These notes report only estimates from a machine-learned model of what the named methods would give, not calculations or measurements. Some random noise has been added.

The predicted relaxed work of separation (impurity left on the energetically preferred surface) for tantalum(110)/molybdenum disilicide (001) with Mg at 0.42 monolayer coverage between film and substrate (remark: this method has passed no lab check, and failed one on pairs that react), using ML-estimated r2SCAN+rVV10, is 3.6 J/m2.
The ML-estimated r2SCAN+rVV10 functional places the impurity-modified work of separation for the copper(111)-on-Ta-terminated tungsten carbide-structured tantalum nitride (0001) interface carrying 11.5 atoms of Mg per square nanometre (remark: this method has passed no lab check, and failed one on pairs that react) at 2.7 J/m2.
For the relaxed work of separation (impurity left on the energetically preferred surface) for an overlayer of CuAu(101) on Ru-terminated ruthenium monosilicide (111) with 1/3 ML of S at the buried interface (remark: not checked against measurements), the ML-estimated r²SCAN value is 0.88 J/m2.
Estimated film-substrate work of separation (including relaxation, with the impurity remaining on the surface where it is more stable) for molybdenum(110) bonded to V-terminated trivanadium silicide (001) with 0.50 ML of O in between (remark: this method has passed no lab check, and failed one on pairs that react) (ML-estimated r2SCAN+rVV10): 2.4 J/m2.
This section concerns chromium(110)/tantalum pentoxide (111) with 3.0 atoms of N per square nanometre between film and substrate (remark: this method failed a lab check: a work of adhesion's change between two substrates), whose separation energy per unit area (after relaxation, impurity kept on the side that minimizes the energy) in ML-estimated r2SCAN+rVV10 is 1.6 J/m2.
Entry for an overlayer of platinum(111) on dinickel boride (101) with Cl at a coverage of 0.93 ML at the buried interface (remark: not checked against measurements): ML-estimated r²SCAN relaxed work of separation (impurity left on the energetically preferred surface) = about 1.2 J/m2.
In the ML-estimated r2SCAN+rVV10 description of tungsten(110) on lanthanum oxybromide (001) with 0.75 ML of Cr between them (remark: this method failed a lab check: a work of adhesion's change between two substrates), the interfacial work of separation (both surfaces relaxed, impurity retained by the one that binds it more strongly) is about 1.01 J/m2.
